Q: What does ML-HSE06 hybrid DFT give for a substitutional Mn impurity at the Sn site in magnesium beryllium tin phosphide (MgBeSn₂P₄) (I-4) (remark: further charges may be stable)?
A: The (-/0) thermodynamic transition level above the valence band edge is 0.48 eV.

Q: What does ML-HSE06 + spin-orbit coupling give for In0.125Al0.6875Ga0.1875P/In0.0625Al0.9375As0.0625P0.9375 on GaAs(001) (remark: this method failed a lab check)?
A: The conduction band offset of In₀.₀₆₂₅Al₀.₉₃₇₅As₀.₀₆₂₅P₀.₉₃₇₅ with respect to In₀.₁₂₅Al₀.₆₈₇₅Ga₀.₁₈₇₅P is -0.13 eV.

Q: What does ML-r2SCAN meta-GGA give for amorphous Al73Sc27 oxynitride with 30% N (remark: a learned potential made the glass)?
A: The dielectric constant κ (static) is 12.3.

Task: estimate the ML model of a dielectric-dependent hybrid + spin-orbit coupling result for Sr0.5Pb0.5Hf0.25Ge0.75O3/YAl0.75In0.25O3 on Sr0.5Pb0.5Hf0.25Ge0.75O3(001) (remark: this method failed a lab check).
Answer: conduction band offset of YAl₀.₇₅In₀.₂₅O₃ with respect to Sr₀.₅Pb₀.₅Hf₀.₂₅Ge₀.₇₅O₃ 2.49 eV

Task: estimate the ML-r2SCAN with HSE06 band edges result for the O vacancy in sodium tantalum oxide (Na₈Ta₂O₉) (P-1) (under the most favorable growth conditions for the defect) (remark: further charges may be stable).
Answer: formation energy (EF = Eg/2) -0.42 eV

Q: What does ML-r2SCAN meta-GGA give for the neutral Ir vacancy in intermetallic CrNiIr₂ (Pmmm) (Ir-rich limit)?
A: The formation energy E_f is 2.12 eV.

Q: What does ML-r2SCAN+rVV10 give for LiMgGaSi₅GeAs₂ (C2/m)?
A: The predicted energy gap is 0.57 eV.

Q: What does ML-r2SCAN+rVV10 give for 1L MoSi₂N₄ contacted by NbS₂?
A: The unrelaxed work of adhesion is 0.32 J m-2.

Task: estimate the ML-r2SCAN+rVV10 result for 1L MoSSe (Se side down) contacted by HfSiS.
Answer: unrelaxed work of adhesion 0.30 J m-2

Q: What does ML-r2SCAN+rVV10 give for Fm-3m KCl(100) on P4/mmm CuAu(001), fit 3 (remark: this method failed a lab check)?
A: The work of separation is 0.58 J m-2.

Q: What does ML-r2SCAN meta-GGA give for amorphous SiO₂/HfO₂ with a mixed-oxide dipole layer (50% Po, 50% Tm) (remark: a learned potential made the glass; this method failed a lab check; the HfO2 is largely crystalline)?
A: The Vth shift is -0.720 V.

Task: estimate the ML-r2SCAN+rVV10 with HSE06 band edges result for Ag(001) on SiO₂(110) (rutile structure).
Answer: electron Schottky barrier 3.09 eV

Q: What does ML-r2SCAN+U give for Sm4MnV3O12 (P-1)?
A: The conduction-band effective mass is 4.0 m0.

Q: What does ML-r2SCAN meta-GGA give for the V₂Ga₅/GaN(10-10) metal-semiconductor junction?
A: The interfacial energy is 1.61 J m-2.

Task: estimate the ML-r2SCAN+rVV10 result for C₂₄H₂₈O₁₁P₂ (C2).
Answer: hole effective mass mp* 13.8 m0

Task: estimate the ML-r2SCAN+rVV10 with HSE06 band edges result for Pm-3m Ca3PN(110) on P21/c LaVO4(010), fit 2.
Answer: valence band offset of Ca₃PN with respect to LaVO₄ 4.55 eV